Estimates, from a fitted model

For each compound: ML-estimated room-temperature thermal conductivity [W/(m K)]; ML-estimated formation enthalpy [eV per atom]; ML-estimated melting temperature [K]; ML-estimated Young's modulus [GPa]
ZnCd$_2$Sb$_2$ 1.16 -0.09 770 41
Cr$_2$PdSe$_4$ 1.79 -0.61 1200 78
Cu$_4$BAs 20.7 0.05 1100 110
Ca0.57Sr0.43F2 4.23 -4.24 1500 90
Sr$_2$Cl$_{0.02}$N$_{0.98}$F 1.80 -2.08 1700 90
P$\bar{6}$ Y$_2$P$_7$Fe$_{12}$ 3.35 -0.69 1600 240
Yb2Y2Er2Si6S21 1.47 -1.53 1500 66
Y$_{0.0732}$Sb$_{1.1468}$Bi$_{0.75}$S$_{3.04}$ 0.73 -0.36 920 43
Rb$_{0.5}$Cs$_{0.5}$Cl 0.92 -2.27 890 22
InAlS$_2$ 1.80 -0.99 1200 49
CdGa$_2$Fe$_3$P$_3$Se$_{13}$ 1.68 -0.43 1000 46
TmSSb 14.2 -1.56 1700 100
Cu3NbS3.3Se0.7 2.88 -0.69 1400 66
Al$_2$S$_3$N$_8$ 6.1 0.03 530 26
PtIrSi 44.2 -0.63 1900 250
TaSnTe 6.2 -0.25 1500 100